Compound & Symmetry & Case & Functional & Upper cut-off frequency enclosing 90% of the integrated spectral thermal conductivity κ(ω) [cm^-1] \\
\hline
NiMgF4 & P21/c & 300 K & ML-r2SCAN+U & 240 \\
Cu2AgSbS4 & I-42m & 300 K & ML-r2SCAN & 92 \\
Sr2BMoSO7 & Cmm2 & 300 K & ML-r2SCAN & 184 \\
Sn2ZrLi6O9 & P-1 & 300 K & ML-r2SCAN & 231 \\
BeCs2GeO4 & C2 & 300 K & ML-r2SCAN & 324 \\
Cu2CaO4 & I41/a & 300 K & ML-r2SCAN & 174 \\
Sc2Li3K3F12 & Ia-3d & 300 K & ML-r2SCAN & 175 \\
Na4SeS3 & R-3m & 300 K & ML-r2SCAN+rVV10 & 153 \\